Surrogate-model predictions

| formula | theory | remark | result |
|---|---|---|---|
| tetragonal Nb5Se4(110) grown on orthorhombic Ir2Si(100) | estimated r2SCAN+rVV10 | - | work of separation per unit area 2.61 J m⁻² |
| Ir(001) on Mo-ended SrMoO3(001) (cubic perovskite structure) | estimated r2SCAN+rVV10 | this method has passed no lab check, and failed one on pairs that react | interface separation energy 3.17 J m⁻² |
| P4/mmm CuAu(101) on P-62m Pd2Ge(10-10) | estimated r2SCAN+rVV10 | - | work of separation per unit area 2.65 J m⁻² |
| I4/mmm TaNi2(110) on I4/mmm MoSi2(101) | estimated r2SCAN+rVV10 | - | work of separation per unit area 4.35 J m⁻² |
| orthorhombic VB(001) grown on tetragonal Sr3Ti2O7(001) | estimated r2SCAN+rVV10 | this method failed a lab check: work of separation | work of separation per unit area 1.85 J m⁻² |
| cubic TiN(100) grown on rhombohedral MoB2(10-11) | estimated r2SCAN+rVV10 | - | work of separation per unit area 2.8 J m⁻² |
| cubic KCl(110) grown on cubic GaP(110) | estimated r2SCAN+rVV10 | - | work of separation per unit area 0.3 J m⁻² |
| cubic TiRu(100) grown on monoclinic HfZrO4(001) [ferroelectric hafnia (100)] | estimated r2SCAN+rVV10 | this method failed a lab check: work of separation | work of separation per unit area 2.61 J m⁻² |
| ε-Ni3N(11-21) grown on tetragonal CdAs2(100) | estimated r2SCAN+rVV10 | this method failed a lab check: work of separation | work of separation per unit area 1.93 J m⁻² |
| orthorhombic ZrGe2(010) grown on orthorhombic Zr2Se(100) | estimated r2SCAN+rVV10 | - | work of separation per unit area 2.37 J m⁻² |
| Fm-3m PrH2(111) on R-3m Bi(01-12) | estimated r2SCAN+rVV10 | - | work of separation per unit area 1.07 J m⁻² |
| cubic PbSe(100) grown on chalcopyrite-type CuPN2(101) | estimated r2SCAN+rVV10 | - | work of separation per unit area 1.5 J m⁻² |
| cubic ZrRh3(110) grown on body-centered cubic K(100) | estimated r2SCAN+rVV10 | - | work of separation per unit area 1.36 J m⁻² |
| cubic Fe4N(100) grown on hexagonal Ti2AlC(0001) | estimated r2SCAN+rVV10 | - | work of separation per unit area 4.37 J m⁻² |
| P21/c Ag2SiS3(001) on P4/nmm BaHBr(001) | estimated r2SCAN+rVV10 | - | work of separation per unit area 0.46 J m⁻² |
| tetragonal Zr3Ge(100) grown on tetragonal Sr4As2O(001) | estimated r2SCAN+rVV10 | this method failed a lab check: work of separation | work of separation per unit area 1.4 J m⁻² |